Surrogate-model predictions

rhombohedral InF3 (01-12) with a cubic NiAl (110) overlayer by ML-estimated r2SCAN+rVV10 (remark: this method failed a lab check: work of separation) => work of separation per unit area 1.1 J/m²
I4/mmm TiH2(101) on F-43m TbNiSb(110) by ML-estimated r2SCAN+rVV10 (remark: this method failed a lab check: work of separation) => work of separation per unit area 1.81 J/m²
tetragonal Ti5Se4 (110) with a hexagonal CrSb (10-10) overlayer by ML-estimated r2SCAN+rVV10 => work of separation per unit area 0.77 J/m²
P63mc ZnO(10-10) on Pmn21 Ag3AsS4(110) by ML-estimated r2SCAN+rVV10 => work of separation per unit area 0.68 J/m²
D03 LaMg3 (100) with a hexagonal WC (10-10) overlayer by ML-estimated r2SCAN+rVV10 => work of separation per unit area 3.16 J/m²
α-B6O (01-12) with a B2 HoRh (100) overlayer by ML-estimated r2SCAN+rVV10 (remark: this method failed a lab check: work of separation) => work of separation per unit area 3.68 J/m²
TaN (11-20) (P-6m2) with an orthorhombic Pt3Ge2 (100) overlayer by ML-estimated r2SCAN+rVV10 => work of separation per unit area 3.29 J/m²
tetragonal Cu2HgSiTe4 (103) with a rhombohedral NaScO2 (10-11) overlayer by ML-estimated r2SCAN+rVV10 => work of separation per unit area 0.84 J/m²
ZrSi2-type HfGe2 (001) with a trigonal PtSe2 (0001) overlayer by ML-estimated r2SCAN+rVV10 => work of separation per unit area 0.78 J/m²
palmierite-type Ba3V2O8 (01-12) with a cubic Co2MnGa (100) overlayer by ML-estimated r2SCAN+rVV10 (remark: this method failed a lab check: work of separation) => work of separation per unit area 1.07 J/m²
CsCl-type NdCd (111) with a hexagonal Sm (0001) overlayer by ML-estimated r2SCAN+rVV10 => work of separation per unit area 1.99 J/m²
TiN(001) on Sr2TiO4(001) (K2NiF4 structure) by ML-estimated r2SCAN+rVV10 (remark: this method failed a lab check: a work of adhesion's change between two substrates) => interface separation energy 0.93 J/m²